Machine-learning estimates, not calculations

We ran surrogate r2SCAN+rVV10 on F-43m AlAs(110) on Fm-3m SrS(100) and found that its work of separation is 0.39 J m⁻².

We ran surrogate r2SCAN+rVV10 on cubic ScPt (111) on a cubic V3Sb (111) substrate and found that its work of separation is 3.5 J m⁻².

We ran surrogate r2SCAN+rVV10 on P6/mmm BaAg5(11-21) on P21/c MoO2(010) and found that its work of separation is 1.16 J m⁻².

We ran surrogate r2SCAN+rVV10 on I4/m Nb5Se4(110) on Pm-3m CsCl(110) (remark: this method failed a lab check: work of separation) and found that its work of separation is 0.44 J m⁻².

We ran surrogate r2SCAN+rVV10 on tetragonal W5Si3 (110) on a cubic LaPt2 (111) substrate and found that its work of separation is 3.05 J m⁻².

We ran surrogate r2SCAN+rVV10 on Sr (001) on top of YB6 (111) (remark: this method has passed no lab check, and failed one on pairs that react) and found that its work of separation is 1.25 J m⁻².

We ran surrogate r2SCAN+rVV10 on CaCu5-type YCo5 (11-21) on a rutile RuO2 (110) substrate and found that its work of separation is 3.35 J m⁻².

When Rh (111) on top of TaSi2 (11−21) is calculated with surrogate r2SCAN+rVV10 (remark: this method has passed no lab check, and failed one on pairs that react), the work of separation is 5.28 J m⁻².

When I4/mmm Ba2ZrO4(001) on Fm-3m BaO(100) is calculated with surrogate r2SCAN+rVV10, the work of separation is 0.52 J m⁻².

We ran surrogate r2SCAN+rVV10 on orthorhombic TlI (010) on a tetragonal SnO2 (100) substrate and found that its work of separation is 0.42 J m⁻².

When orthorhombic CaBr2 (110) on a rhombohedral B6As (01-12) substrate is calculated with surrogate r2SCAN+rVV10, the work of separation is 0.68 J m⁻².

We ran surrogate r2SCAN+rVV10 on Ag (001) on top of Al-terminated Ta2AlC (0001) (remark: this method has passed no lab check, and failed one on pairs that react) and found that its work of separation is 2.68 J m⁻².

When α-Po (100) on a half-Heusler YPtSb (100) substrate is calculated with surrogate r2SCAN+rVV10 (remark: this method failed a lab check: work of separation), the work of separation is 1.2 J m⁻².

When cubic SrHg (110) on a tetragonal NbAs (103) substrate is calculated with surrogate r2SCAN+rVV10, the work of separation is 1.57 J m⁻².

We ran surrogate r2SCAN+rVV10 on C15 ZrW2 (111) on a rhombohedral Th3N4 (0001) substrate (remark: this method failed a lab check: work of separation) and found that its work of separation is 2.89 J m⁻².

When TaN (11-20) [P-6m2] on a wurtz-stannite Cu2CdSiSe4 (010) substrate is calculated with surrogate r2SCAN+rVV10 (remark: this method failed a lab check: work of separation), the work of separation is 1.62 J m⁻².

When I4/mmm TiGa3(001) on Pmmn CuTe(001) is calculated with surrogate r2SCAN+rVV10, the work of separation is 1.06 J m⁻².

We ran surrogate r2SCAN+rVV10 on Pm-3m MgPd(110) on Pm-3m VIr3(100) and found that its work of separation is 3.8 J m⁻².

We ran surrogate r2SCAN+rVV10 on orthorhombic Ni2Ge (100) on a rhombohedral BaNiF6 (10-10) substrate (remark: this method failed a lab check: work of separation) and found that its work of separation is 1.26 J m⁻².

We ran surrogate r2SCAN+rVV10 on Zr (0001) on top of SrMoO3 (110) (remark: this method has passed no lab check, and failed one on pairs that react) and found that its work of separation is 3.29 J m⁻².

When Im-3m Nb(110) on P63/mmc BaAgP(10-10) is calculated with surrogate r2SCAN+rVV10 (remark: this method failed a lab check: work of separation), the work of separation is 2 J m⁻².

When Ce (001) on top of Si-terminated La2SiO5 (010) is calculated with surrogate r2SCAN+rVV10 (remark: this method failed a lab check: a work of adhesion's change between two substrates), the work of separation is 1.15 J m⁻².

When rhombohedral Fe2O3 (0001) on a SiO2 (101) [P41212] substrate is calculated with surrogate r2SCAN+rVV10, the work of separation is 2.21 J m⁻².

When cubic LaH2 (111) on a cubic InP (111)A substrate is calculated with surrogate r2SCAN+rVV10 (remark: this method failed a lab check: work of separation), the work of separation is 1.6 J m⁻².